Values estimated by a neural network for known or invented materials (not simulated directly):

Within ML-r2SCAN, orthorhombic ZnBON [Pmn2₁] (temperature: 300) is found to have a mean lattice thermal conductivity with one isotope of each element at 300 K by the Boltzmann equation in r2SCAN of 30 W/(m K).

CdCu2Ge2SeS5 [C2/m] (temperature: 300) was studied in ML-r2SCAN, where its mean lattice thermal conductivity with one isotope of each element at 300 K by the Boltzmann equation in r2SCAN equals 3.1 W/(m K).

hexagonal UMn₂Na₃Se₆ [P6₃] was studied in ML-r2SCAN+rVV10, where its mean lattice thermal conductivity with one isotope of each element at 300 K by the Boltzmann equation in r2SCAN equals 1.1 W/(m K).

Within ML-r2SCAN+rVV10, GeP2 [Pbam] (at 300 K) is found to have an isotopically pure lattice thermal conductivity of 24 W/(m K).

monoclinic FeLiF₃ [P2₁/m] (for T = 300 K) was studied in ML-r2SCAN+U, where its isotopically pure lattice thermal conductivity equals 4 W/(m K).

orthorhombic FeLuO₃ [Ibca] (temperature: 300) was studied in ML-r2SCAN, where its mean lattice thermal conductivity with one isotope of each element at 300 K by the Boltzmann equation in r2SCAN equals 7 W/(m K).

orthorhombic CaAs [Pbca] (for T = 300 K) was studied in ML-r2SCAN, where its isotopically pure lattice thermal conductivity equals 3 W/(m K).

Within ML-r2SCAN, triclinic WNbBaO₆ [P1] (for T = 300 K) is found to have an isotopically pure lattice thermal conductivity of 2.3 W/(m K).

rhombohedral ZrNiO₃ [R3c] (for T = 300 K) was studied in ML-r2SCAN+U, where its isotopically pure lattice thermal conductivity equals 11 W/(m K).

cubic FeMg₁₂Li₃O₁₆ [Im3̄m] (for T = 300 K) was studied in ML-r2SCAN+U, where its isotopically pure lattice thermal conductivity equals 17 W/(m K).

tetragonal MgBaSbF [P4/nmm] was studied in ML-r2SCAN, where its mean lattice thermal conductivity with one isotope of each element at 300 K by the Boltzmann equation in r2SCAN equals 4 W/(m K).

orthorhombic C₄H₂O₃ [P2₁2₁2₁] (for T = 300 K) was studied in ML-r2SCAN+rVV10, where its isotopically pure lattice thermal conductivity equals 1.9 W/(m K).

Within ML-r2SCAN+rVV10, tetragonal Ag₂Sm₃NaSe₆ [P4̄2₁m] (for T = 300 K) is found to have an isotopically pure lattice thermal conductivity of 1.1 W/(m K).

tetragonal SnMg₂GeP₄ [I4̄] (for T = 300 K) was studied in ML-r2SCAN, where its isotopically pure lattice thermal conductivity equals 20 W/(m K).

Within ML-r2SCAN, BAs3N [P1] is found to have a mean lattice thermal conductivity with one isotope of each element at 300 K by the Boltzmann equation in r2SCAN of 21 W/(m K).

triclinic Na₄In₃Si₈BiO₂₄ [P1̄] (for T = 300 K) was studied in ML-r2SCAN+U, where its isotopically pure lattice thermal conductivity equals 1.9 W/(m K).

Pr2Zn2O3S2 [I4/mmm] (at 300 K) was studied in ML-r2SCAN, where its isotopically pure lattice thermal conductivity equals 4 W/(m K).

triclinic Sc₂CaSrO₅ [P1] (temperature: 300) was studied in ML-r2SCAN, where its mean lattice thermal conductivity with one isotope of each element at 300 K by the Boltzmann equation in r2SCAN equals 3.0 W/(m K).

Within ML-r2SCAN+rVV10, monoclinic Au₂Cs₂Se₃ [C2/c] is found to have a mean lattice thermal conductivity with one isotope of each element at 300 K by the Boltzmann equation in r2SCAN of 0.5 W/(m K).

Within ML-r2SCAN, La3CrWO6S3 [P63/m] (at 300 K) is found to have an isotopically pure lattice thermal conductivity of 4 W/(m K).

Within ML-r2SCAN, cubic Cu₃SrLi₄F₁₂ [Im3̄] (temperature: 300) is found to have a mean lattice thermal conductivity with one isotope of each element at 300 K by the Boltzmann equation in r2SCAN of 2.7 W/(m K).

Within ML-r2SCAN, tetragonal TaCsN₂ [I4₁/amd] (temperature: 300) is found to have a mean lattice thermal conductivity with one isotope of each element at 300 K by the Boltzmann equation in r2SCAN of 4 W/(m K).

orthorhombic TaCaNa₂As₃ [Pnma] was studied in ML-r2SCAN, where its mean lattice thermal conductivity with one isotope of each element at 300 K by the Boltzmann equation in r2SCAN equals 1.4 W/(m K).

Within ML-r2SCAN, rhombohedral Y₄TlNa₃Se₂S₆ [R3̄m] (for T = 300 K) is found to have an isotopically pure lattice thermal conductivity of 2.1 W/(m K).